formula, space group, theory, result
monoclinic C4H8BRbO4, "C2/c, no. 15", ML-HSE06 hybrid DFT, optical permittivity ε_opt 2.26
triclinic Sb3S5, "P-1, no. 2", ML-HSE06 hybrid DFT, optical permittivity ε_opt 8.5
orthorhombic Sr3AlInTe6, "Ama2, no. 40", ML-r2SCAN meta-GGA, ion-clamped dielectric constant (r²SCAN) 6.67
cubic ordered LuMo0.5W1.5O5, "Pm-3, no. 200", ML-HSE06 hybrid DFT, optical permittivity ε_opt 5.64
monoclinic ZnFeSi2O6, "C2/c, no. 15", ML-r2SCAN+U and HSE06, optical permittivity ε_opt 2.96
trigonal Sr3SeS2, "P-3m1, no. 164", ML-HSE06 hybrid DFT, optical permittivity ε_opt 4.38
monoclinic TlNi(SeO4)(OH), "P2_1/c, no. 14", ML-r2SCAN+U and HSE06, optical permittivity ε_opt 3.47
tetragonal ordered In0.5Ga1.5CSe0.5S0.5, "I-4, no. 82", ML-HSE06 hybrid DFT, optical permittivity ε_opt 7.54
triclinic SrCu(SO4)2, "P-1, no. 2", ML-r2SCAN meta-GGA, optical permittivity ε_opt 3.04
trigonal HoInMoO6, "P-31c, no. 163", ML-r2SCAN+U and HSE06, optical permittivity ε_opt 4.83
SrIrTeO6, P312, ML-HSE06 hybrid DFT, optical permittivity ε_opt 3.96
ScMoSi62, R3m, ML-r2SCAN meta-GGA, ion-clamped dielectric constant (r²SCAN) 12.7